Calculated results with some random noise added

Calculations on argon diffusing interstitially in SiC (space group P63mc, no. 186) (4H, neutral) with approximate r2SCAN meta-GGA (remark: At the highest saddle the closed shell isn't the lowest electronic state) yield a migration barrier within the (0 0 1) plane of 2.16 eV.
With approximate HSE06 hybrid DFT, we obtain for the lanthanum-calcium pair (La_Hf–Ca_Hf) in monoclinic HfO2 (space group P21/c, no. 14) a binding energy (Fermi energy at mid-gap, energy cost of separating the pair) of -0.38 eV.